Neural-network predictions for possibly hypothetical materials

Task: estimate the ML-r²SCAN result for Sc2Sn3TeO12 (space group Pbam).
Answer: formation energy -2.23 eV per atom

Task: estimate the ML-r2SCAN+rVV10 result for the (311) surface of Ti7MoN8 (space group Fm-3m).
Answer: specific surface energy 2.62 J/m²

Q: What does ML-r²SCAN give for In7Bi (space group Fm-3m)?
A: The G is 5.5 GPa.

Q: What does ML-r²SCAN give for Sr<sub>3</sub>Ag<sub>2</sub>Au<sub>4</sub> (space group C2/m)?
A: The formation energy is -0.64 eV per atom.

Q: What does ML-r²SCAN give for the a-ZrO<sub>2</sub>–AuW interface, interfacial oxygen 7 nm⁻² (remark: a learned potential made the glass; this method failed a lab check)?
A: The gate electrode EWF is 5.14 eV.

Task: estimate the ML-r²SCAN result for the (1 0 0) Ca5CePd6 surface (space group Amm2, no. 38).
Answer: E<sub>vac</sub> − E<sub>F</sub> 2.84 eV

Task: estimate the ML-HSE06 result for antisite Sb on the Ga sublattice in TlGa<sub>2</sub>Sb<sub>3</sub> (space group Cc) (remark: further charges may be stable).
Answer: (+1/0) level relative to the valence band maximum 0.34 eV

Q: What does ML-r2SCAN+rVV10 give for Tb(0001) deposited on RbErS<sub>2</sub>(10-14) (remark: this method failed a lab check)?
A: The work of separation is 1.01 J/m².